Output of a DFT surrogate for real and hypothetical materials (not first-principles results).

We ran ML-r²SCAN+rVV10 with HSE06 band edges on InS(100) [Pnnm] grown on RbHoS$_{2}$(10-11) [R-3m] (remark: 4f levels left out) and found that its band offset VBM(InS) − VBM(RbHoS$_{2}$) is -0.54 eV.

When P213 ZrOS(110) on Pmc21 ScAlN2(110) [wurtzite (10-10)] is calculated with ML-r²SCAN+rVV10 with HSE06 band edges, the band offset VBM(ZrOS) − VBM(ScAlN$_{2}$) is -0.30 eV.

When BaTiO$_{3}$(110) [P4mm] grown on CdSnAs$_{2}$(110) [I-42d] is calculated with ML-r²SCAN+rVV10 with HSE06 band edges, the band offset VBM(BaTiO$_{3}$) − VBM(CdSnAs$_{2}$) is -3.02 eV.

We ran ML-r²SCAN+rVV10 with HSE06 band edges on MnTe(0001) [P6$_{3}$/mmc] grown on BP(110) [F-43m] and found that its band offset VBM(MnTe) − VBM(BP) is 0.45 eV.

When Fm-3m MgO(100) on Cmc21 Ca3Ti2O7(100) is calculated with ML-r²SCAN+rVV10 with HSE06 band edges, the band offset VBM(MgO) − VBM(Ca$_{3}$Ti$_{2}$O$_{7}$) is 0.05 eV.

We ran ML-r²SCAN+rVV10 with HSE06 band edges on Sb$_{2}$S$_{3}$(101) [Pnma] grown on Cu$_{2}$ZnSnS$_{4}$(100) [I-4] and found that its band offset VBM(Sb$_{2}$S$_{3}$) − VBM(Cu$_{2}$ZnSnS$_{4}$) is -0.38 eV.

When In$_{2}$Se$_{3}$(10-10) [P6$_{1}$] grown on Rb$_{2}$PbCl$_{6}$(100) [Fm-3m] is calculated with ML-r²SCAN+rVV10 with HSE06 band edges, the band offset VBM(In$_{2}$Se$_{3}$) − VBM(Rb$_{2}$PbCl$_{6}$) is 1.49 eV.

We ran ML-r²SCAN+rVV10 with HSE06 band edges on CdAs$_{2}$(100) [I4$_{1}$22] grown on Cu$_{2}$O(111) [Pn-3m] and found that its band offset VBM(CdAs$_{2}$) − VBM(Cu$_{2}$O) is 0.35 eV.

When FeSe$_{2}$(101) [Pnnm] grown on NaMgAs(001) [P4/nmm] is calculated with ML-r²SCAN+rVV10 with HSE06 band edges, the band offset VBM(FeSe$_{2}$) − VBM(NaMgAs) is -0.59 eV.

When Sr$_{2}$Ta$_{2}$O$_{7}$(010) [Cmcm] grown on BaS$_{3}$(001) [P-42$_{1}$m] is calculated with ML-r²SCAN+rVV10 with HSE06 band edges, the band offset VBM(Sr$_{2}$Ta$_{2}$O$_{7}$) − VBM(BaS$_{3}$) is -1.28 eV.

When Sb$_{2}$Te$_{2}$Se(0001) [R-3m] grown on Rb$_{2}$S(111) [Fm-3m] is calculated with ML-r²SCAN+rVV10 with HSE06 band edges, the band offset VBM(Sb$_{2}$Te$_{2}$Se) − VBM(Rb$_{2}$S) is 0.02 eV.

We ran ML-r²SCAN+rVV10 with HSE06 band edges on SnF$_{3}$(100) [Fm-3m] grown on LaAsTe(101) [Pnma] and found that its band offset VBM(SnF$_{3}$) − VBM(LaAsTe) is -3.04 eV.